Y3AsTe3 (P21/m, monoclinic) | ML-r2SCAN+rVV10 | elastic shear modulus 29.0 GPa
amorphous Ge11Sb54Se35 | ML-r2SCAN (remark: a learned potential made the glass) | static relative permittivity 33.8
In0.9375Al0.0625P/In0.4375Al0.0625Ga0.5As, (110) orientation, at the in-plane lattice constant of InP | ML-HSE06 with spin–orbit coupling (remark: this method failed a lab check) | ΔE_c (In0.4375Al0.0625Ga0.5As relative to In0.9375Al0.0625P) -0.30 eV
CuZn(110)/1L ZrSe2 contact | ML-r2SCAN+rVV10 | work per unit area to rigidly separate the interface 0.69 J/m²
GaBi15Br48 (Cm, monoclinic), (22-1) face | ML-r2SCAN+rVV10 | surface energy γ 0.19 J/m²
MgZnO2 (P3m1, trigonal), Tm_Zn | ML-r2SCAN with HSE06 band edges (remark: further charges may be stable; 4f levels left out) | charge-state transition level (+1/0) referenced to the VBM 3.44 eV
Mo3Ti/amorphous SiO2 interface | ML-r2SCAN (remark: a learned potential made the glass) | unrelaxed W_ad 2.23 J/m²
Ru3Ge (Pmmn, orthorhombic) | ML-r2SCAN | plasma frequency 4.09 eV
La2AlC (P63/mmc, hexagonal), neutral Vac_La, La-rich | ML-r2SCAN | defect formation enthalpy ΔH_f 2.60 eV
Ga2N (C2, monoclinic) | ML-r2SCAN+rVV10 | formation energy -0.31 eV per atom
YHfAl5B2O14 (P21, monoclinic) | ML-r2SCAN | m_e* 2.10 m_0
VRh3 on β-Ga2O3(001) | ML-r2SCAN with HSE06 band edges (remark: this method failed a lab check) | Schottky barrier Φ_n 0.51 eV
BaAs2O6 (P-31m), (0001) surface, from the bulk band edges | ML-r2SCAN | E_vac − E_VBM 4.02 eV
Nd3Y3Mg2Ga4 (R-3m, rhombohedral) | ML-r2SCAN | bulk elastic modulus 57 GPa
Fm-3m LiBr(100) grown on P4/nmm BaHBr(001) | ML-r2SCAN+rVV10 (remark: this method failed a lab check) | ideal work of separation (W_sep) 0.31 J/m²
V (Im-3m, cubic), dilute-limit Y incorporation | ML-r2SCAN | solution energy relative to the elemental solute 2.64 eV
CuMnBi2S6 (C2) | ML-r2SCAN+rVV10 (remark: without LO-TO splitting) | highest optical phonon frequency at Γ 344 cm⁻¹
film of P4/nmm PrOI(001) on Pm-3m SrTiO3(110), fit 3 | ML-r2SCAN+rVV10 with HSE06 band edges (remark: 4f levels left out) | ΔE_v (PrOI relative to SrTiO3) 0.29 eV
MoNi2ZnP3 (P21/m, monoclinic) | ML-HSE06 | estimated energy band gap 0.00 eV
Sc10Mo2C3N3 (P31m, trigonal) | ML-r2SCAN | formation energy -0.92 eV per atom
Sn2TeSe (R3m, rhombohedral), (01-15) face | ML-r2SCAN+rVV10 | surface energy γ 0.35 J/m²
Rb2Ta3Br9 (C2/m, monoclinic), paired Br-on-Rb and Rb-on-Br antisites, charge: 0 | ML-r2SCAN | total energy change on exchanging the positions of two nearby atoms 2.92 eV
Zr6YRh5 (P6/mmm, hexagonal) | ML-r2SCAN | formation energy -0.70 eV per atom
MgBe7Si8B16N32 (Pc, monoclinic) | ML-r2SCAN | directionally averaged lattice thermal conductivity κ_l at 300 K for a monoisotopic composition (Peierls–Boltzmann equation, r2SCAN) 97 W/m-K
Hf10H20O2 (P21) | ML-r2SCAN+rVV10 | estimated energy band gap 0.00 eV
Cs3In(RuS3)3 (R-3, rhombohedral) | ML-HSE06 | ε_inf 7.04
Ni4Si3As (Pm, monoclinic) | ML-r2SCAN | plasma frequency 5.10 eV
Fm-3m TaN(100) on Fm-3m Xe(111) | ML-r2SCAN+rVV10 with HSE06 band edges (remark: this method failed a lab check) | Schottky barrier Φ_n 1.49 eV
SrCaAg (Pnma, orthorhombic) | ML-r2SCAN | bulk elastic modulus 25.3 GPa
Zn0.25Cd0.75Se/Al0.125Ga0.875As0.1875Sb0.8125, (001) orientation, at the in-plane lattice constant of InP | ML-HSE06 with spin–orbit coupling (remark: this method failed a lab check) | ΔE_v (Zn0.25Cd0.75Se relative to Al0.125Ga0.875As0.1875Sb0.8125) -1.44 eV
PaGaO2 (P63/mmc, hexagonal), (10-10) face | ML-RPBE | DFT-RPBE OH adsorption energy -1.22 eV
Pt8H10ClNSe (P-1, triclinic) | ML-r2SCAN+rVV10 | estimated energy band gap 0.21 eV